- (110) GaBiTeO6 surface (P42nm, tetragonal), from the bulk band edges: ML-HSE06 ionization energy 7.57 eV
- (013) Ba24Mn7SbO40 surface (Imm2, orthorhombic), from the bulk band edges: ML-HSE06 ionization energy 3.37 eV
- In2Ge2O7 (C2/m), (010) surface, from the bulk band edges: ML-HSE06 ionization energy 8.40 eV
- (01-1) CaWO4 surface (P-1, triclinic), from the bulk band edges: ML-r2SCAN ionization energy 7.68 eV
- (11-20) Rb2Sn2SbAs surface (P3m1, trigonal), from the bulk band edges: ML-HSE06 ionization energy 3.27 eV
- (10-11) CaMg3AgAs3 surface (P63mc, hexagonal), from the bulk band edges: ML-r²SCAN+rVV10 ionization energy 3.83 eV
- Sr3Ca3W2O12 (Cm), (20-1) surface, from the bulk band edges: ML-HSE06 ionization energy 5.79 eV
- Sr2RuO2Se2 (C2/m), (001) surface, from the bulk band edges: ML-HSE06 ionization energy 4.36 eV
- P2S3 (P-1), (001) surface, from the bulk band edges: ML-HSE06 ionization energy 6.39 eV
- (110) thortveitite-type Cd2V2O7 surface, from the bulk band edges: ML-r2SCAN ionization energy 7.38 eV
- Ba2SeF2 (I4/mmm), (101) surface, from the bulk band edges: ML-HSE06 ionization energy 4.24 eV
- (102) MgAl2SiP4 surface (I-42m, tetragonal), from the bulk band edges: ML-r²SCAN+rVV10 ionization energy 5.87 eV
- Zn2SnGeP4 (I-4), (110) surface, from the bulk band edges: ML-r2SCAN ionization energy 5.39 eV
- BaTeS3 (Pna21), (120) surface, from the bulk band edges: ML-r²SCAN+rVV10 ionization energy 4.83 eV
- (110) HgGa2Se4 surface (I-4, tetragonal), from the bulk band edges: ML-HSE06 ionization energy 6.61 eV
- (100) NaSiAsTe surface (Pca21, orthorhombic), from the bulk band edges: ML-HSE06 ionization energy 4.98 eV
- CsAlTe2 (I4/mcm), (110) surface, from the bulk band edges: ML-r²SCAN+rVV10 ionization energy 3.18 eV
- (10-3) Sr6BiIn(BO3)6 surface (P21, monoclinic), from the bulk band edges: ML-r2SCAN ionization energy 5.83 eV
- (130) Bi3Cl2O3F surface (I-4, tetragonal), from the bulk band edges: ML-HSE06 ionization energy 7.18 eV
- Au2ZnP2S7 (P42/mnm), (001) surface, from the bulk band edges: ML-r2SCAN ionization energy 5.87 eV
- (111) GdLuS3 surface (Cmcm, orthorhombic), from the bulk band edges: ML-HSE06 ionization energy 6.16 eV
- (010) AlMoO4 surface (Cmmm, orthorhombic), from the bulk band edges: ML-HSE06 ionization energy 7.06 eV
- (10-1) Pr3ScNi4Ag8F28 surface (Pm, monoclinic), from the bulk band edges: ML-r²SCAN+U (remark: 4f levels left out) ionization energy 6.23 eV
- Ba4PdWO8 (Cmmm), (010) surface, from the bulk band edges: ML-r2SCAN ionization energy 2.68 eV